Neural-network predictions for real and hypothetical materials (not simulated directly)

In(101) on Ti2N(101) (anti-rutile structure) / ML-r2SCAN+rVV10 (remark: this method failed a lab check) / work of separation W_sep 2.3 J/m²
NiAl(110) on top of KMgF₃(110) / ML-r2SCAN+rVV10 (remark: this method failed a lab check) / work of separation W_sep 0.6 J/m²
CoAl(110) on top of Re-terminated ReB₂(0001) / ML-r2SCAN+rVV10 (remark: this method failed a lab check) / work of separation W_sep 4.8 J/m²
Sc(0001) on top of PbWO₄(001) / ML-r2SCAN+rVV10 (remark: this method failed a lab check) / work of separation W_sep 3.1 J/m²
Fe(110) on top of MoO₂(010) / ML-r2SCAN+rVV10 (remark: this method failed a lab check) / work of separation W_sep 2.7 J/m²
Bi(0001) on top of RuO₂(101) / ML-r2SCAN+rVV10 (remark: this method failed a lab check) / work of separation W_sep 0.8 J/m²
Os(0001) on Y2O3(110) (bixbyite structure) / ML-r2SCAN+rVV10 (remark: this method failed a lab check) / work of separation W_sep 1.5 J/m²
Pb(111) on top of Bi₂O₃(−101) / ML-r2SCAN+rVV10 (remark: this method failed a lab check) / work of separation W_sep 0.4 J/m²
Ir(001) on top of B-terminated AlB₂(10−14) / ML-r2SCAN+rVV10 (remark: this method failed a lab check) / work of separation W_sep 4.8 J/m²
Ir(001) on top of Al-terminated Ta₂AlC(0001) / ML-r2SCAN+rVV10 (remark: this method failed a lab check) / work of separation W_sep 5.6 J/m²
CuPd(110) on Ti-ended Ti5Si3(10−11) (Mn5Si3 structure) / ML-r2SCAN+rVV10 (remark: this method failed a lab check) / work of separation W_sep 4.0 J/m²
Cu(001) on top of Mo-terminated MoC(0001) / ML-r2SCAN+rVV10 (remark: this method failed a lab check) / work of separation W_sep 4.0 J/m²